Values estimated by a neural network for materials that may not exist.

When RbLuS$_2$ (#194) is calculated with ML-r2SCAN+rVV10, the hole eff. mass is 1.0 m₀.

When K$_2$Na$_2$Ca$_3$MgCl$_{12}$ (#19) is calculated with ML-HSE06 with spin-orbit coupling where it matters, averaged at 300 K, over all directions, the average effective mass of holes with the HSE06 hybrid functional is 11 m₀.

We ran ML-r2SCAN+rVV10 on Rb$_2$TiTe$_2$S (#2) and found that its hole eff. mass is 1.9 m₀.

We ran ML-r2SCAN+rVV10 on YAl2GaS6 (C2/c) and found that its hole eff. mass is 1.4 m₀.

When Rb$_2$LiScF$_6$ (#143) is calculated with ML-r²SCAN, the hole eff. mass is 24 m₀.

When K$_2$BiSbTe$_4$ (#166) is calculated with ML-r2SCAN+rVV10, the hole eff. mass is 1.0 m₀.

When In2Ga3O6N (Cm) is calculated with ML-r²SCAN, the hole eff. mass is 3 m₀.

We ran ML-r²SCAN on Ag$_2$PdF$_6$ (#164) and found that its hole eff. mass is 5 m₀.

When NiSbBiO5 (C2/c) is calculated with ML-r2SCAN+U, the hole eff. mass is 3 m₀.

We ran ML-r2SCAN+rVV10 on BeF2 (P42/nmc) and found that its hole eff. mass is 4 m₀.

We ran ML-r²SCAN on LaTaON$_2$ (#26) and found that its hole eff. mass is 1.3 m₀.

When Cs$_2$NaAlBi$_2$ (#72) is calculated with ML-r2SCAN+rVV10, the hole eff. mass is 0.9 m₀.

We ran an ML model of a calculation of effective masses (r2SCAN on HSE06's structure, without spin-orbit coupling) on BP (R3m) and found that its average hole effective mass is 0.4 m₀.

When Ba$_2$La$_2$NiW$_2$O$_{12}$ (#166) is calculated with ML-r2SCAN+U, the hole eff. mass is 3.2 m₀.

When C$_{16}$H$_{12}$O$_{10}$ (#2) is calculated with ML-r2SCAN+rVV10, the hole eff. mass is 6 m₀.

We ran ML-r2SCAN+rVV10 on Sc$_2$Ag$_2$Te$_3$O (#8) and found that its hole eff. mass is 0.4 m₀.